Machine-learning estimates, not calculations

crystal  system  method  result
3C-SiC  extra H atom between lattice sites immediately neighbouring Sn at a site normally held by C  surrogate HSE06  complex binding energy with E_F at the conduction band's bottom 0.29 eV
baddeleyite-type HfO2  Si_O-Cu_i pair  ML-estimated HSE06  neutral binding energy 3.13 eV